# Machine-learning estimates for materials that may not exist (not simulated directly)

formula  space group  method  result
Rb2ZnPu3O12  R-3m  ML-r²SCAN and HSE06  electronic contribution to the dielectric constant 4.07
SrBe15O16  No. 143  ML-HSE06  electronic contribution to the dielectric constant 2.89
LiDyS2  No. 166  ML-HSE06  electronic contribution to the dielectric constant 5.17
RuNb2O6  P321  ML-HSE06  electronic contribution to the dielectric constant 7.91
Cd3FeInO6  No. 2  ML-HSE06  electronic contribution to the dielectric constant 4.56
DyOF (dysprosium oxyfluoride)  No. 129  ML-HSE06  electronic contribution to the dielectric constant 3.18
CoAl4O7  No. 63  ML-HSE06  electronic contribution to the dielectric constant 2.77
BaTi(BO3)2 (barium titanium borate)  No. 5  ML-HSE06, on the structure from r²SCAN  high-frequency dielectric constant (HSE06) 3.27
Ca2TlGaO5  No. 2  ML-HSE06  electronic contribution to the dielectric constant 3.91
Sr4NiO6  No. 167  ML-HSE06  electronic contribution to the dielectric constant 4.48
Fe3NiSnMo6O18  No. 3  ML-PBEsol+U  electronic contribution to the dielectric constant 7.55
Ni2Pu3O14  No. 38  ML-r²SCAN  ε_∞ (r2SCAN) 6.18
Ti3Pb7O20  Cmmm  ML-r²SCAN  ε_∞ (r2SCAN) 6.58
Li2HfN2  No. 164  ML-r²SCAN  electronic contribution to the dielectric constant 6.47
SrGeO4H2  No. 122  ML-HSE06  electronic contribution to the dielectric constant 2.75
Ra3(PO4)2  No. 166  ML-r²SCAN  electronic contribution to the dielectric constant 3.13